compound	space group	case	theory	ionization potential [eV]
K2CuVTe4	Fddd	(131) slab	ML-r2SCAN+rVV10	4.43